Rough figures, taken from calculations and perturbed at random

With approximate HSE06, we obtain for a single N interstitial directly beside a single Si atom replacing Hf in monoclinic HfO2 (space group P21/c) (remark: the host may rearrange around Si_Hf–N_i(-3); some electrons of Si_Hf(-2) may be the host's own; N_i(-3) can rearrange into a lower defect; the host may rearrange around N_i(-3); N_i can rearrange into a lower defect) a binding energy when E_F lies at the conduction band's bottom of -0.24 eV. Calculations on a complex of Cl on the O site and Zr replacing a Ga atom in beta-Ga2O3 with approximate HSE06 yield a binding energy for E_F pinned at mid-gap of -0.72 eV. Calculations on a complex of a C atom occupying an Al site and Mg on the Al site in alpha-Al2O3 (space group R-3c) with approximate HSE06 yield a thermodynamic charge transition level (+1/0) from the valence band of 0.65 eV. With approximate HSE06, we obtain for the 1NN complex of a vacancy on the O sublattice with N on the O sublattice in HfZrO4 (space group Pc) (an ordered alloy) (remark: a level of N_O–v_O may be missing) a distance of the +1/0 level below the conduction band of 2.17 eV.